A fitted model's guesses for materials that may not exist:

We ran ML-r2SCAN on a-As₀.₁₄Sb₀.₄₃Te₀.₂₄Se₀.₁₉ (remark: a learned potential made the glass) and found that its static relative permittivity ε_r is 39.
We ran ML-r2SCAN on a-Al₀.₅₉P₀.₁₇Lu₀.₁₆K₀.₀₈O₁.₅₉ (remark: a learned potential made the glass) and found that its static relative permittivity ε_r is 8.
We ran ML-r2SCAN on amorphous silicon tellurium oxynitride (Te/(Si+Te) = 0.29, N/(N+O) = 0.29) (remark: a learned potential made the glass) and found that its static relative permittivity ε_r is 8.
When amorphous Mg84Zr10Ta6 oxide is calculated with ML-r2SCAN (remark: a learned potential made the glass), the static relative permittivity ε_r is 13.
We ran ML-r2SCAN on a-Al₀.₃₇Ge₀.₂₁S₀.₄₂ (remark: a learned potential made the glass) and found that its static relative permittivity ε_r is 12.
We ran ML-r2SCAN on a-La₀.₂₇Si₀.₁₄Te₀.₅₉ (remark: a learned potential made the glass) and found that its static relative permittivity ε_r is 20.
When amorphous As59Ga34Al7 oxide is calculated with ML-r2SCAN (remark: a learned potential made the glass), the static relative permittivity ε_r is 8.
When a-Ni₀.₄₄Ge₀.₅₃P₀.₀₃ is calculated with ML-r2SCAN (remark: a learned potential made the glass), the static relative permittivity ε_r is 19.
When amorphous Mg74N26 at 2.443 g/cm³ is calculated with ML-r2SCAN (remark: a learned potential made the glass), the static relative permittivity ε_r is 13.
We ran ML-r2SCAN on amorphous Al84Fe16 oxide (remark: a learned potential made the glass) and found that its static relative permittivity ε_r is 10.
We ran ML-r2SCAN on a-Sn₀.₇₂In₀.₂₂Ge₀.₀₆O₁.₈₉ (remark: a learned potential made the glass) and found that its static relative permittivity ε_r is 15.
We ran ML-r2SCAN on amorphous silicon lanthanum boron tungsten oxynitride (La/(Si+La+B+W) = 0.14, B/(Si+La+B+W) = 0.07, W/(Si+La+B+W) = 0.02, N/(N+O) = 0.41) (remark: a learned potential made the glass) and found that its static relative permittivity ε_r is 9.
When amorphous Nb44Ge29Mo19Ba8 oxide is calculated with ML-r2SCAN (remark: a learned potential made the glass), the static relative permittivity ε_r is 13.
When amorphous aluminum zirconium oxynitride (Zr/(Al+Zr) = 0.36, N/(N+O) = 0.41) is calculated with ML-r2SCAN (remark: a learned potential made the glass), the static relative permittivity ε_r is 16.
We ran ML-r2SCAN on amorphous Hf52Zr28Nb20 oxide (remark: a learned potential made the glass) and found that its static relative permittivity ε_r is 21.
We ran ML-r2SCAN on amorphous Hf57Ta43 oxynitride with 54% N (remark: a learned potential made the glass) and found that its static relative permittivity ε_r is 26.
We ran ML-r2SCAN on a-In₀.₁₄Ag₀.₀₄Si₀.₄₃As₀.₃₉ (remark: a learned potential made the glass) and found that its static relative permittivity ε_r is 19.
We ran ML-r2SCAN on amorphous Hf81Mg10Sc9 oxide (remark: a learned potential made the glass) and found that its static relative permittivity ε_r is 19.
We ran ML-r2SCAN on amorphous Al73B27 oxide (remark: a learned potential made the glass) and found that its static relative permittivity ε_r is 7.2.
When amorphous silicon barium magnesium oxynitride (Ba/(Si+Ba+Mg) = 0.41, Mg/(Si+Ba+Mg) = 0.14, N/(N+O) = 0.43) is calculated with ML-r2SCAN (remark: a learned potential made the glass), the static relative permittivity ε_r is 13.
We ran ML-r2SCAN on a-Al₀.₆₅Si₀.₂₉Ti₀.₀₆O₁.₆₇₅ (remark: a learned potential made the glass) and found that its static relative permittivity ε_r is 7.4.
When a-Ti₀.₉₁W₀.₀₅Te₀.₀₄O₂.₀₅ is calculated with ML-r2SCAN (remark: a learned potential made the glass), the static relative permittivity ε_r is 31.
We ran ML-r2SCAN on a-Zn₀.₄₂Si₀.₄Ba₀.₀₉Ga₀.₀₉O₁.₄₄₅ (remark: a learned potential made the glass) and found that its static relative permittivity ε_r is 9.
When a-Te₀.₆₃Al₀.₂₆Ti₀.₁₁O₁.₈₇ is calculated with ML-r2SCAN (remark: a learned potential made the glass), the static relative permittivity ε_r is 16.